Estimates, from a fitted model

For each compound: ML-estimated coefficient of thermal conductivity [W/(cm K)]; ML-estimated Debye temperature [K]
Sn2Cr2O7: 0.075 588
Na2Se0.3S0.7O3: 0.0136 372
CdP: 0.0234 257
Ir2CdS4: 0.075 262
InCu3S4: 0.088 271
CeAsTe3: 0.0069 183
Pr6FeBi2: 0.0127 171
Y0.63Eu0.37Pd3S4: 0.0245 260